Estimated by a model fitted to DFT

At the estimated r2SCAN+rVV10 level, ZrTe3(001) deposited on AuBr(001) (remark: this method failed a lab check: work of separation) shows a work of separation of 0.22 J/m2.
According to estimated r2SCAN+rVV10, the Ag(111)/PdSi(111) (MnP type) interface (remark: this method has passed no lab check, and failed one on pairs that react) has a work of separation of 2.06 J/m2.
At the estimated r2SCAN+rVV10 level, NiTe2(0001) deposited on Rb2O(110) (remark: this method failed a lab check: work of separation) shows a work of separation of 0.57 J/m2.
At the estimated r2SCAN+rVV10 level, Dy2O2Te(101) deposited on CaF2(111) shows a work of separation of 0.71 J/m2.